Within an ML model of a dielectric-dependent hybrid+SOC, the LaGaO3–LaLu0.75Al0.25O3 heterointerface (substrate: BiAl0.25Sc0.75O3(001)) (remark: this method failed a lab check) is found to have an electron barrier from the first layer into the second of 1.31 eV.

BaAlIn2SiTe7 in C2/m was studied in ML-HSE, where its predicted band gap equals 1.19 eV.

Within ML-HSE, Sr2WO5 in C2/c is found to have an electronic permittivity of 3.88.

Within ML-r²SCAN, the (0001) face of rhombohedral MgSi4C4 in #166 is found to have an ionization potential of 3.07 eV.

Within ML-r2SCAN with HSE06 band edges, the TaIr3/ZnS(001) interface (remark: this method failed a lab check) is found to have an electron barrier of 1.16 eV.

Within ML-r2SCAN+rVV10, the orthorhombic HfSi(210)/cubic InSb(100) interface (remark: this method failed a lab check) is found to have a work of separation of 1.40 J/m².

Within ML-r²SCAN, orthorhombic Ni6Pd8In in #69 is found to have a predicted band gap of 0.00 eV.

Within ML-r²SCAN, tetragonal Ni3Rh13 in #123 is found to have a shear modulus of 142 GPa.